Machine-learning estimates, not calculations

CoSi2(111)/cubic ZnS(111)A; ML-estimated r2SCAN+rVV10 (remark: this method failed a lab check: work of separation); W_sep: 1.1 J m-2
Pm-3m FeCo(110) on P63/mmc MgMoN2(10-12); ML-estimated r2SCAN+rVV10 (remark: this method failed a lab check: work of separation); W_sep: 3.17 J m-2
R-3c TeO3(01-12) on Pm-3m K3AuO(110); ML-estimated r2SCAN+rVV10; W_sep: 1.7 J m-2
Nb(110)/PtO2(010); ML-estimated r2SCAN+rVV10 (remark: this method failed a lab check: work of separation); W_sep: 5.46 J m-2